Machine-learning estimates

When cubic Ti15FeC16 (space group #229) is calculated with ML-DFT-r2SCAN, the volume is 10.05 Å³ per atom.
We ran ML-DFT-HSE06 on monoclinic Na4O3 (space group #11) and found that its electronic polarisability is 8.7 Å³ per formula unit.